Rough figures, taken from calculations and perturbed at random

We ran approximate HSE06 on beryllium at an aluminum site next to silicon at an aluminum site in wurtzite AlN and found that its binding energy of the complex formed via Be_Al(0) + Si_Al(+1) → Be_Al–Si_Al(+1) is 0.51 eV.
We ran approximate HSE06 on Mg on Zr's site next to interstitial H in monoclinic ZrO2 and found that its reaction energy gain for Mg_Zr(-2) + H_i(+1) → Mg_Zr–H_i(-1) is 1.37 eV.
When a carbon atom occupying a silicon site paired with a titanium atom occupying a silicon site in 4H-SiC is calculated with approximate HSE06, the binding energy with the Fermi level at mid-gap is 0.12 eV.
We ran approximate HSE06 on F on O's site next to Sn on Hf's site in monoclinic HfO2 in P21/c and found that its equilibrium binding energy at mid-gap is 0.52 eV.